Neural-network predictions for materials that may not exist (not simulated directly).

Calculations on Ni9Ga2P (nickel gallium phosphide) (P4/mmm) with ML-r2SCAN yield a compression modulus of 214 GPa.

With ML-r2SCAN, we obtain for PrSF (P4/nmm) a compression modulus of 102 GPa.